Surrogate-model predictions

crystal; symmetry; case; method; remark; result
α-quartz silicon dioxide; -; interstitial K atom neighboring Ca replacing Si; ML-HSE06 hybrid DFT; -; pairing energy (neutral defects, positive = bound) 7.11 eV
zincblende indium(III) phosphide; F-43m, cubic; Te replacing P neighboring C replacing In; ML-HSE06 hybrid DFT; -; pairing energy (neutral defects, positive = bound) 1.25 eV
alpha-Al2O3; R-3c; B on Al's site next to interstitial Na; ML-predicted HSE06 hybrid DFT; -; pairing energy (B_Al′′ + Naᵢ• ⇌ (B_Al-Naᵢ)′, positive = bound) 2.26 eV
diamond (carbon); -; substitutional Sn atom neighboring a substitutional Cl atom; ML-predicted HSE06 hybrid DFT; shallow levels aren't counted; transition level ε(0/−) measured from the VBM 3.59 eV
Si2N2O; Cmc21; Cu on Si's site next to Mo on Si's site; ML-HSE06 hybrid DFT; -; pairing energy (Cu_Si′′′ + Mo_Si′ ⇌ (Cu_Si-Mo_Si)′′′′, positive = bound) -1.22 eV
HZO; Pc, monoclinic; interstitial Cr atom neighboring Cd replacing Hf, an ordered alloy; ML-HSE06 hybrid DFT; shallow levels aren't counted; transition level ε(0/−) measured down from the CBM 2.21 eV
h-boron nitride; -; interstitial Co atom neighboring a N-site vacancy; estimated HSE06 hybrid DFT; -; pairing energy (V_N• + Coᵢ• ⇌ (V_N-Coᵢ)••, positive = bound) 0.27 eV
tantalum monocarbide; Fm-3m, cubic; diffusion of the Mg_C-V_C complex, rock-salt; ML-r2SCAN meta-GGA; -; migration barrier 4.14 eV
rutile TiO2; P42/mnm; Al on Ti's site next to P on Ti's site; ML-HSE06 hybrid DFT; -; pairing energy (Al_Ti• + P_Ti• ⇌ (Al_Ti-P_Ti)••, positive = bound) 0.34 eV
SiC; F-43m; Sn migration by the vacancy mechanism, 3C, on Si's site, paired with a vacancy of Si, charge +4; surrogate HSE06 hybrid DFT; -; migration barrier 6.61 eV
2H-WSe2; P63/mmc; Hf on W's site next to interstitial K; ML-HSE06 hybrid DFT; -; pairing energy (Hf_W′ + Kᵢ• ⇌ (Hf_W-Kᵢ)×, positive = bound) 0.49 eV
monoclinic zirconium dioxide; P2₁/c, monoclinic; Sr replacing Zr neighboring Si replacing O; ML-HSE06 hybrid DFT; shallow levels aren't counted; transition level ε(3−/4−) measured from the VBM 4.09 eV
C-type scandia; -; Sc self-interstitial neighboring Ta replacing Sc; surrogate HSE06 hybrid DFT; -; pairing energy (Ta_Sc• + Scᵢ•• ⇌ (Ta_Sc-Scᵢ)•••, positive = bound) 0.31 eV
β-Ga2O3; C2/m; Se on O's site next to interstitial Co; surrogate HSE06 hybrid DFT; -; pairing energy (Se_O•• + Coᵢ•• ⇌ (Se_O-Coᵢ)••••, positive = bound) -1.02 eV
Ge; Fd-3m; Ta migration by the interstitial mechanism, diamond-cubic, charge 0; ML-predicted r2SCAN meta-GGA; -; migration barrier 1.52 eV
tungsten disulphide; P6₃/mmc, hexagonal; migration of the Si interstitial, bulk 2H, net charge +4; ML-estimated r2SCAN meta-GGA; -; migration barrier 1.73 eV
ZnTe; F-43m; Zr on Zn's site next to interstitial C; estimated HSE06 hybrid DFT; -; pairing energy (Zr_Zn•• + Cᵢ× ⇌ (Zr_Zn-Cᵢ)••, positive = bound) 0.57 eV
boron arsenide; F-43m, cubic; migration of the Mo interstitial, zinc-blende, singly positive; ML-predicted HSE06 hybrid DFT; -; migration barrier 2.63 eV
w-aluminum nitride; -; In replacing Al neighboring Ca replacing Al; estimated HSE06 hybrid DFT; -; pairing energy (Ca_Al′ + In_Al× ⇌ (Ca_Al-In_Al)′, positive = bound) -0.1 eV
magnesia; Fm-3m, cubic; interstitial Fe atom neighboring Li replacing Mg; ML-estimated HSE06 hybrid DFT; shallow levels aren't counted; transition level ε(+/0) measured from the VBM 3.29 eV
2H-molybdenum disulphide; -; interstitial F atom neighboring Zr replacing Mo; ML-HSE06 hybrid DFT; -; pairing energy (Zr_Mo′′ + Fᵢ′ ⇌ (Zr_Mo-Fᵢ)′′′, positive = bound) -0.56 eV
hexagonal germania; -; Si replacing O neighboring Ba replacing Ge; ML-predicted HSE06 hybrid DFT; -; pairing energy (Ba_Ge′′ + Si_O•• ⇌ (Ba_Ge-Si_O)×, positive = bound) 5.17 eV
cubic indium(III) oxide; -; interstitial H atom neighboring As replacing In; estimated HSE06 hybrid DFT; -; pairing energy (Fermi level at the conduction band minimum, positive = bound) 0.76 eV
baddeleyite-type hafnia; -; Ti replacing Hf neighboring Li replacing Hf; estimated HSE06 hybrid DFT; shallow levels aren't counted; transition level ε(3−/4−) measured from the VBM 4.62 eV
zincblende gallium(III) phosphide; F-43m, cubic; P-site vacancy neighboring a P-site vacancy; surrogate HSE06 hybrid DFT; -; pairing energy (V_P′ + V_P• ⇌ (V_P-V_P)×, positive = bound) 1.14 eV
iridium; Fm-3m, cubic; diffusion of the Re_Ir-V_Ir complex, fcc; surrogate r2SCAN meta-GGA; -; migration barrier 2.65 eV
beryllia; P6₃mc, hexagonal; diffusion of the Ge_Be-V_Be complex, wurtzite, doubly negative; ML-estimated r2SCAN meta-GGA; -; migration barrier 2.42 eV
fluorite cerium dioxide; -; O-site vacancy neighboring Zr replacing Ce; ML-estimated HSE06 hybrid DFT; shallow levels aren't counted; transition level ε(2+/+) measured from the VBM 2.9 eV
wurtzite gallium(III) nitride; P6₃mc, hexagonal; interstitial F atom neighboring Re replacing Ga; ML-estimated HSE06 hybrid DFT; shallow levels aren't counted; transition level ε(2+/+) measured from the VBM 1.08 eV
tetragonal SrTiO3; I4/mcm; Fe on Ti's site next to Y on Ti's site; estimated HSE06 hybrid DFT; -; pairing energy (Fermi level at the conduction band minimum, positive = bound) -0.19 eV
hafnium orthosilicate; I4₁/amd, tetragonal; interstitial Na atom neighboring an interstitial C atom; ML-HSE06 hybrid DFT; shallow levels aren't counted; transition level ε(0/−) measured from the VBM 4.13 eV
zincblende gallium(III) arsenide; F-43m, cubic; interstitial C atom neighboring Ge replacing Ga; ML-predicted HSE06 hybrid DFT; -; pairing energy (Fermi level at the conduction band minimum, positive = bound) 0.72 eV